Q: What does ML-r²SCAN give for BaRuZn2 in C2/c?
A: The imaginary dielectric function ε2 (interband only) at 5 eV is 4.2.